Machine-learning estimates, not calculations

{"compound": "Tm2O2S(01-11) on top of MgI2(0001)", "method": "surrogate r2SCAN+rVV10", "work of separation [J/m²]": 0.23}
{"compound": "Hf3Te2(001) on top of TiSi(110)", "method": "surrogate r2SCAN+rVV10", "work of separation [J/m²]": 0.66}
{"compound": "YPt3(100) on top of V3S(110)", "method": "surrogate r2SCAN+rVV10", "work of separation [J/m²]": 3.81}
{"compound": "Pnma Ca2Sn(001) on P2/c GdTaO4(001)", "method": "surrogate r2SCAN+rVV10", "work of separation [J/m²]": 1.03}
{"compound": "Fm-3m PaN(111) on P-3m1 CaMg2Sb2(0001)", "method": "surrogate r2SCAN+rVV10", "remark": "this method failed a lab check: work of separation", "work of separation [J/m²]": 1.47}
{"compound": "Ru(0001) on an Al-ended Nb2AlC(0001) (211 MAX type) substrate", "method": "surrogate r2SCAN+rVV10", "remark": "this method has passed no lab check, and failed one on pairs that react", "work of separation [J/m²]": 4.79}
{"compound": "Cr(110) on a LiCl(110) (rock salt type) substrate", "method": "surrogate r2SCAN+rVV10", "remark": "this method failed a lab check: a work of adhesion's change between two substrates", "work of separation [J/m²]": 0.75}
{"compound": "Fm-3m LaH2(110) on P-6m2 MoC(10-10)", "method": "surrogate r2SCAN+rVV10", "work of separation [J/m²]": 2.26}
{"compound": "Nb2Se3(10-1) on top of Lu2Ti2O7(110)", "method": "surrogate r2SCAN+rVV10", "remark": "this method failed a lab check: work of separation", "work of separation [J/m²]": 0.79}
{"compound": "Ag(100) on top of K2S(111)", "method": "surrogate r2SCAN+rVV10", "remark": "this method failed a lab check: work of separation", "work of separation [J/m²]": 0.33}
{"compound": "ThCl4(100) on top of hexagonal CdSe(0001)A", "method": "surrogate r2SCAN+rVV10", "work of separation [J/m²]": 0.45}
{"compound": "Ti(0001) on top of PtGe2(110)", "method": "surrogate r2SCAN+rVV10", "work of separation [J/m²]": 3.46}
{"compound": "Cr5B3(101) on top of Ge(100)", "method": "surrogate r2SCAN+rVV10", "remark": "this method failed a lab check: work of separation", "work of separation [J/m²]": 2.99}
{"compound": "Ti3AlC(111) on top of TiSi2(010) [Cmcm]", "method": "surrogate r2SCAN+rVV10", "work of separation [J/m²]": 4.3}
{"compound": "BaAg2(011) on top of KBr(100)", "method": "surrogate r2SCAN+rVV10", "remark": "this method failed a lab check: work of separation", "work of separation [J/m²]": 0.4}
{"compound": "P63/mmc Os(0001) on F-43m ZnTe(110)", "method": "surrogate r2SCAN+rVV10", "remark": "this method failed a lab check: work of separation", "work of separation [J/m²]": 1.84}